magnesium orthogermanate (111)/LaRu2(111) stack by ML-r2SCAN+rVV10 (remark: this method failed a lab check) => work of separation per unit area 3.59 J m⁻²
P-62m TaN(10-11) on I-42d CuGaS2(101) by ML-r2SCAN+rVV10 (remark: this method failed a lab check) => work of separation per unit area 1.62 J m⁻²
ScPd3(111)/lithium arsenide (0001) stack by ML-r2SCAN+rVV10 (remark: this method failed a lab check) => work of separation per unit area 1.36 J m⁻²
P63mc ZnO(10-10) on Fm-3m KI(110), fit 2 by ML-r2SCAN+rVV10 (remark: this method failed a lab check) => work of separation per unit area 0.57 J m⁻²
hexagonal yttrium disilicide (10-11)/indium nitride (10-10) stack by ML-r2SCAN+rVV10 (remark: this method failed a lab check) => work of separation per unit area 2.03 J m⁻²
PdHg(101)/VFeSb(110) stack by ML-r2SCAN+rVV10 (remark: this method failed a lab check) => work of separation per unit area 2.41 J m⁻²
Pnma LaRhO3(001) on Pnma NiSi(111) by ML-r2SCAN+rVV10 (remark: this method failed a lab check) => work of separation per unit area 2.93 J m⁻²
strontium sulfide (100)/CaGa4O7(20-1) stack by ML-r2SCAN+rVV10 (remark: this method failed a lab check) => work of separation per unit area 1.15 J m⁻²
thorium oxyselenide (001)/copper tantalum selenide (110) stack by ML-r2SCAN+rVV10 (remark: this method failed a lab check) => work of separation per unit area 0.57 J m⁻²
ε-GaSe(0001)/copper indium diselenide (110) stack by ML-r2SCAN+rVV10 (remark: this method failed a lab check) => work of separation per unit area 0.20 J m⁻²
sodium chloride (100)/tin niobate (100) stack by ML-r2SCAN+rVV10 (remark: this method failed a lab check) => work of separation per unit area 0.23 J m⁻²
Bi2In4S9(101)/copper zinc germanium selenide (001) stack by ML-r2SCAN+rVV10 (remark: this method failed a lab check) => work of separation per unit area 0.46 J m⁻²